ML estimates.

With ML-HSE06 + SOC, we obtain for the Al0.1875Ga0.8125As0.5625Sb0.4375/AlAs0.5625P0.4375 heterojunction on a (001) AlAs substrate (remark: this method failed a lab check) an electron barrier from the first layer into the second of -0.4 eV.
With ML-r2SCAN+rVV10, we obtain for TaNiSe3S [P3m1] a shear modulus of 24 GPa.